ML estimates for known or invented materials (not simulated directly):

[ML-r2SCAN meta-GGA] (0 1 1)-oriented strontium zirconium trioxide surface [#11]: surface energy = 0.78 J/m2
[ML-r2SCAN meta-GGA] (0 0 1)-oriented EuKSiS4 surface [#11]: surface energy = 0.18 J/m2
[ML-r2SCAN meta-GGA] (1 0 0)-oriented CuYTeSe surface [#129]: surface energy = 0.48 J/m2
[ML-r²SCAN+rVV10] (0 1 0)-oriented C9H6S2 surface [#2]: surface energy = 0.10 J/m2